Machine-learning estimates, not calculations

Crystal  Functional  Remark  Work of separation [J/m²]
Nb$_{3}$B$_{2}$(110) on top of ZnO(0001)A  estimated r2SCAN+rVV10  this method failed a lab check: work of separation  3.8
Bi$_{2}$Se$_{3}$(0001) on top of Rb$_{2}$PbCl$_{6}$(111)  estimated r2SCAN+rVV10  -  0.2
Fm-3m Al(111) on Pm-3m AuZn(111)  estimated r2SCAN+rVV10  -  2.2
NbAs(001) on top of TiB(001)  estimated r2SCAN+rVV10  -  4.3
Co$_{2}$FeSi(110) on top of TbMg(110)  estimated r2SCAN+rVV10  -  2.9
Ti$_{6}$Ge$_{5}$(010) on top of HfW$_{2}$(110)  estimated r2SCAN+rVV10  -  5
SrHfO$_{3}$(101) on top of BaSnO$_{3}$(100)  estimated r2SCAN+rVV10  -  3.1
Fm-3m CoSi2(111) on I4/mcm Pt3Ge(101)  estimated r2SCAN+rVV10  -  3.3
Mg$_{2}$Sn(110) on top of ScAuSn(100)  estimated r2SCAN+rVV10  -  1.5
Ni$_{2}$B(110) on top of TiSe$_{2}$(0001)  estimated r2SCAN+rVV10  -  1.7
Bi$_{2}$Se$_{3}$(0001) on top of InAs(111)A  estimated r2SCAN+rVV10  -  0.6
Fm-3m LaH2(111) on P213 RhSi(100)  estimated r2SCAN+rVV10  -  2.3